Estimates, from a fitted model

The ML-estimated total thermal conductivity shown by Rb0.09Tl2.91VSe4 is 0.342 W/(m K).